Compound; Space group; System; Functional; Remark; Result
TlPuRb2F7; P-1; -; ML-r2SCAN; -; estimated band gap 1.32 eV
cubic Laves phase Ir2La; -; Ir and La on each other's sites, charge: 0; ML-r2SCAN; -; energy cost of swapping two nearby atoms 4.89 eV
Ca2PO3N; Pnma; point defect Nd(Ca); an ML model of the study of a defect (r2SCAN, against HSE06's band edges); further charges may be stable; E_f(defect) at EF = (EV + EC)/2 for the most favorable chemical potentials 0.43 eV
RhKFr2F6; P2_13; -; ML-r2SCAN; -; enthalpy of formation -2.63 eV atom⁻¹
amorphous Mo44Si40Al16; -; -; ML-r2SCAN; a learned potential made the glass; formation energy per atom -0.13 eV atom⁻¹
In0.5Al0.125Ga0.375As/In0.4375Al0.5625As0.6875Sb0.3125 on In0.125Al0.875Sb(001); -; -; ML-HSE06+SOC; this method failed a lab check; conduction-band offset (In0.4375Al0.5625As0.6875Sb0.3125 minus In0.5Al0.125Ga0.375As) 0.61 eV
AgCd2InS4; I-42m; interstitial H; ML-HSE06; further charges may be stable; charge-state transition level (0/+) referenced to the VBM 1.74 eV
MgSc2SiO6; P-1; (010) surface; ML-r2SCAN; -; ionization potential 6.65 eV
tetragonal AlInAs2 (100) [zincblende (110)]/rhombohedral CaSnF6 (01-12) heterointerface; -; -; ML-r2SCAN+rVV10 with HSE06 band edges; -; valence-band offset (AlInAs2 minus CaSnF6) 6.29 eV
ZrEr2S5; Pnma; (001) face; ML-r2SCAN+rVV10; -; surface energy per unit area 0.78 J/m²
Al3Ti; Fm-3m; (110) face; an ML model of the study of adsorption in HSE06+D4 (starting from r2SCAN's structures); -; OH adsorption energy (HSE06+D4) -1.42 eV
Y2O3–HfO2–Al2O3 glass (33.1 mol% Y2O3, 59.2 mol% HfO2, 7.7 mol% Al2O3); -; -; ML-r2SCAN+rVV10; a learned potential made the glass; Young's modulus (Y) 130 GPa
Np4LiNaF16; C2/m; -; ML-HSE06; -; estimated band gap 1.15 eV
rhombohedral InF3 (0001)/rhombohedral Ga2O3 (0001) heterointerface; -; -; ML-r2SCAN+rVV10 with HSE06 band edges; -; valence-band offset (InF3 minus Ga2O3) -2.58 eV
CsNa2(OH)3; Cmcm; (010) surface; ML-r2SCAN; -; ionization potential 3.90 eV
Y3Al9Fe4Ge2Pd; I-4m2; (114) face; ML-r2SCAN; -; surface energy per unit area 1.45 J/m²